LiAsF6·3H2O (P6_3mc)
functional: ML-r²SCAN and r²SCAN+rVV10
total (electronic + ionic) dielectric constant: 4.69

a-SiO2/a-HfO2 (oxide layer: 75% W + 25% Ra)
functional: ML-r2SCAN
remark: a learned potential made the glass; this method failed a lab check; the HfO2 is largely crystalline
V_t shift: -0.630 V

In20Li3FeTe32 (C2)
functional: ML-HSE06
predicted band gap: 1.08 eV

SnPb5O8 (P2_12_12)
functional: ML-r2SCAN
electronic part of the relative permittivity at the r²SCAN level: 5.44